compound	space group	theory	remark	lead of parallel spins over the best other order [meV per magnetic atom]
NiMn3Dy4O16	Pna21, orthorhombic	ML-r2SCAN+U	4f moments left out	0
Mn2ZnGa6Sb6Te3	I-4	ML-r2SCANh	-	-20